Estimated by a model fitted to DFT

monoclinic HfO2 (space group P21/c), Na_Hf-Sn_Hf complex by surrogate HSE06 → binding energy for Na_Hf(0) + Sn_Hf(0) → Na_Hf–Sn_Hf(0) 0.31 eV
3C-SiC (space group F-43m), one F atom in place of a host Si atom in the first coordination shell of Ga at a site normally held by C by ML-HSE06 → association energy for F_Si(+2) + Ga_C(0) → F_Si–Ga_C(+2) 3.27 eV